Estimates for ideal, clean interfaces

Calculations on P-3m1 Ag2F(01-11) on I4/mmm In(101) with ML-r2SCAN+rVV10 yield an interface separation energy of 1.33 J/m^2.
With ML-r2SCAN+rVV10, we obtain for cubic AuZn (100)/tetragonal BPO$_{4}$ (100) (remark: this method failed a lab check: work of separation) an interface separation energy of 0.46 J/m^2.
With ML-r2SCAN+rVV10, we obtain for orthorhombic RuGa$_{2}$ (010)/trigonal Ge$_{2}$Sb$_{2}$Te$_{5}$ (0001) an interface separation energy of 0.99 J/m^2.
With ML-r2SCAN+rVV10, we obtain for P4/mmm CoPt(001) on Fm-3m TbTe(100) an interface separation energy of 2.73 J/m^2.
With ML-r2SCAN+rVV10, we obtain for monoclinic Sr$_{2}$Ru$_{3}$O$_{10}$ (10$\bar{1}$)/orthorhombic IrGe (001) an interface separation energy of 2.03 J/m^2.
With ML-r2SCAN+rVV10, we obtain for Cmc21 WP2(111) on 6H SiC(10-10) (remark: this method failed a lab check: work of separation) an interface separation energy of 2.72 J/m^2.
Calculations on Cmcm ScSi(010) on P-3m1 Mg3Sb2(0001) with ML-r2SCAN+rVV10 (remark: this method failed a lab check: work of separation) yield an interface separation energy of 1.46 J/m^2.
With ML-r2SCAN+rVV10, we obtain for cubic LaTe (100)/hexagonal Ti (10$\bar{1}$1) an interface separation energy of 1.81 J/m^2.
Calculations on cubic Cu$_{3}$Au (111)/monoclinic ZnSiO$_{3}$ (100) with ML-r2SCAN+rVV10 (remark: this method failed a lab check: work of separation) yield an interface separation energy of 1.19 J/m^2.
Calculations on monoclinic TaSb$_{2}$ (001)/SiO$_{2}$ (110) (I$\bar{4}$2d) with ML-r2SCAN+rVV10 (remark: this method failed a lab check: work of separation) yield an interface separation energy of 2 J/m^2.
Calculations on V(110) on LiYF4(101) (scheelite structure) with ML-r2SCAN+rVV10 (remark: this method failed a lab check: a work of adhesion's change between two substrates) yield a work of interfacial separation per unit area of 0.76 J/m^2.
With ML-r2SCAN+rVV10, we obtain for Os(0001) on SiO2(100) (rutile structure) (remark: this method failed a lab check: a work of adhesion's change between two substrates) a work of interfacial separation per unit area of 0.46 J/m^2.
Calculations on rhombohedral MgB$_{9}$N (01$\bar{1}$5)/cubic C (100) with ML-r2SCAN+rVV10 yield an interface separation energy of 4.66 J/m^2.
Calculations on cubic LaPb$_{3}$ (111)/WC-type MoP (0001) with ML-r2SCAN+rVV10 yield an interface separation energy of 2.83 J/m^2.
Calculations on hexagonal YB$_{2}$ (10$\bar{1}$0)/orthorhombic SrSi$_{6}$N$_{8}$ (010) with ML-r2SCAN+rVV10 (remark: this method failed a lab check: work of separation) yield an interface separation energy of 3.21 J/m^2.
With ML-r2SCAN+rVV10, we obtain for Pa-3 PdAs2(100) on Fm-3m InTe(110) an interface separation energy of 0.94 J/m^2.
With ML-r2SCAN+rVV10, we obtain for R-3c TeO3(01-12) on R-3m B6O(0001) an interface separation energy of 4.86 J/m^2.
With ML-r2SCAN+rVV10, we obtain for rock-salt ThP (100)/rutile CoF$_{2}$ (101) (remark: this method failed a lab check: work of separation) an interface separation energy of 1.24 J/m^2.
Calculations on cubic PrB$_{6}$ (111)/hexagonal NdGa$_{2}$ (10$\bar{1}$1) with ML-r2SCAN+rVV10 yield an interface separation energy of 1.73 J/m^2.
Calculations on fcc Au (111)/cubic LaSb (100) with ML-r2SCAN+rVV10 yield an interface separation energy of 1.5 J/m^2.
With ML-r2SCAN+rVV10, we obtain for Fm-3m Cs2GeF6(111) on R3m InSe(0001) an interface separation energy of 0.17 J/m^2.
With ML-r2SCAN+rVV10, we obtain for cubic YN (100)/rock-salt HoN (100) an interface separation energy of 2.61 J/m^2.
Calculations on orthorhombic Ag$_{3}$Sn (100)/corundum-type Mg$_{4}$Nb$_{2}$O$_{9}$ (0001) with ML-r2SCAN+rVV10 (remark: this method failed a lab check: work of separation) yield an interface separation energy of 0.65 J/m^2.
With ML-r2SCAN+rVV10, we obtain for rock-salt InTe (110)/rutile IrO$_{2}$ (110) an interface separation energy of 1.8 J/m^2.